Surrogate-model predictions

estimated DFT-HSE06 run on m-HfO₂, defect pair of a Cu interstitial defect and Se on the O site finished: E_bind for Fermi level at the host's own trapped hole's level (isolated defects minus complex) = -3.27 eV
ML-DFT-HSE06 run on GaN, defect pair of a vanadium interstitial defect and a Li interstitial defect finished: E_bind for Liᵢ• + vanadiumᵢ× + e⁻ ⇌ (Liᵢ-vanadiumᵢ)× (isolated defects minus complex) = 0.51 eV
ML-estimated DFT-HSE06 run on 4H-SiC, defect pair of a K interstitial defect and Ga on the C site finished: E_bind for Ga_C× + Kᵢ• ⇌ (Ga_C-Kᵢ)• (isolated defects minus complex) = 0.43 eV